{"formula": "crystalline Au3Cu/a-ZrO2", "xc": "ML-r2SCAN", "remark": "a learned potential made the glass; this method failed a lab check", "metal gate effective work function [eV]": 4.76}
{"formula": "orthorhombic gallium tantalate", "sg": "#60", "case": "silver in an interstitial position (Ag_i)", "xc": "an ML model of the study of a defect (r2SCAN, against HSE06's band edges)", "remark": "further charges may be stable", "defect formation energy at mid-gap under the most favorable growth conditions [eV]": 4.74}
{"formula": "NdTlNi2Se6", "sg": "Pbca", "case": "at 300 K", "xc": "ML-r2SCAN+rVV10", "monoisotopic lattice thermal conductivity [W m-1 K-1]": 0.80}
{"formula": "GaP(100) with a ReSi overlayer", "xc": "ML-r2SCAN", "interface energy E_int [J/m²]": 1.51}
{"formula": "Os(0001)/bixbyite-structured Sc2O3(110)", "xc": "ML-r2SCAN+rVV10 with HSE06 band edges", "n-type Schottky barrier height [eV]": 2.42}
{"formula": "rhombohedral GeNpTe3", "sg": "#160", "xc": "ML-PBEsol+SOC", "ρ(300 K) [μΩ cm]": 116}
{"formula": "monolayer Sb2Te3 on a Td-WTe2 electrode", "xc": "ML-r2SCAN+rVV10", "energy per unit area to separate the interface into unrelaxed slabs [J/m²]": 0.26}
{"formula": "GdN", "sg": "P63mc", "case": "Sc on Gd's site", "xc": "ML-DD-RSH-CAM", "remark": "further charges may be stable", "(0/−1) CTL above the VBM [eV]": 3.03}
{"formula": "BiAsO4", "sg": "P-62m", "case": "(11-21) surface, from the bulk band edges", "xc": "ML-r2SCAN", "ionization potential [eV]": 7.65}
{"formula": "Pmc21 AlInN2(100) [wurtzite (11-20)] on P42/mnm MgF2(101)", "xc": "ML-r2SCAN+rVV10 with HSE06 band edges", "ΔE_v (AlInN2 relative to MgF2) [eV]": 4.42}
{"formula": "Ni3Ti/a-ZrO2", "xc": "ML-r2SCAN", "remark": "a learned potential made the glass", "work per unit area to separate the interface without relaxation [J/m²]": 2.80}
{"formula": "tetragonal TiH2(101)/cubic TiRu(111)", "xc": "ML-r2SCAN+rVV10", "remark": "this method failed a lab check", "W_sep [J/m²]": 3.55}
{"formula": "spinel zirconium(IV) nitride", "case": "(100) surface", "xc": "ML-r2SCAN", "ionization potential [eV]": 4.59}
{"formula": "monoclinic K9Na2BeH13", "sg": "#12", "xc": "ML-r2SCAN", "predicted band gap [eV]": 3.71}
{"formula": "monoclinic (NH4)2HPO3·H2O", "sg": "#14", "case": "nitrogen self-interstitial (N_i), under the most favorable growth conditions for the defect", "xc": "ML-r2SCAN+rVV10 with HSE06 band edges", "remark": "further charges may be stable", "formation energy (E_F = E_g/2) [eV]": 3.29}
{"formula": "TiMn6Fe6", "sg": "R3", "xc": "ML-r2SCAN", "Drude plasma energy ħΩ_p [eV]": 1.85}
{"formula": "rhombohedral RbLaO2(10-14)/hexagonal ZnO(10-10)", "xc": "ML-r2SCAN+rVV10", "remark": "this method failed a lab check", "W_sep [J/m²]": 1.25}
{"formula": "C2/m Zn2V2O7(021) on P63/mmc Mo2GaC(0001)", "xc": "ML-r2SCAN+rVV10", "remark": "this method failed a lab check", "W_sep [J/m²]": 2.75}
{"formula": "tetragonal Be2Sn3Hg4Se12", "sg": "#121", "case": "(001) surface, from the bulk band edges", "xc": "ML-r2SCAN+rVV10", "ionization potential [eV]": 5.56}
{"formula": "O-terminated diamond(111) with a Ga overlayer", "xc": "ML-r2SCAN", "interface energy E_int [J/m²]": -3.98}
{"formula": "cubic Pd7Pt6Cu19", "sg": "#225", "xc": "ML-r2SCAN", "ΔH_f [eV per atom]": -0.12}
{"formula": "ZnO(000-1) with a GdB2 overlayer", "xc": "ML-r2SCAN with HSE06 band edges", "remark": "this method failed a lab check; 4f levels left out", "n-type Schottky barrier height [eV]": -0.13}
{"formula": "GaAs(110) with a NbS overlayer", "xc": "ML-r2SCAN", "interface energy E_int [J/m²]": 0.35}
{"formula": "orthorhombic Cs2CeSO2", "sg": "#36", "case": "yttrium at the cerium position (Y_Ce)", "xc": "ML-r2SCAN with HSE06 band edges", "remark": "further charges may be stable", "(+1/0) CTL above the VBM [eV]": 0.82}
{"formula": "monoclinic MgNi3B2N4F2", "sg": "#12", "xc": "ML-r2SCAN", "electronic contribution to the dielectric constant from r2SCAN": 4.63}
{"formula": "orthorhombic Rb2LiBiO3", "sg": "#62", "xc": "ML-r2SCAN", "isotopically pure average lattice thermal conductivity at room temperature (r2SCAN, BTE) [W m-1 K-1]": 0.99}
{"formula": "hexagonal La2Cu2SnSi", "sg": "#187", "xc": "ML-r2SCAN", "modulus of elasticity in shear [GPa]": 43.4}
{"formula": "Mo3Nb/a-SiO2", "xc": "ML-r2SCAN", "remark": "a learned potential made the glass", "work per unit area to separate the interface without relaxation [J/m²]": 1.92}
{"formula": "rhombohedral Hf3ZrS8", "sg": "#166", "case": "bromine at the sulfur position (Br_S)", "xc": "ML-HSE06", "remark": "further charges may be stable", "(+1/0) CTL above the VBM [eV]": 1.67}
{"formula": "orthorhombic LuHfAl3In2O11", "sg": "#47", "xc": "ML-DD-r2SCANH with spin-orbit coupling", "predicted band gap [eV]": 5.55}
{"formula": "tetragonal Sr3BiO5", "sg": "#123", "xc": "ML-r2SCAN", "remark": "without LO-TO splitting", "top zone-centre optical mode [cm^-1]": 558}
{"formula": "Si(100) with a CrSi overlayer", "xc": "ML-r2SCAN with HSE06 band edges", "remark": "this method failed a lab check", "n-type Schottky barrier height [eV]": 0.59}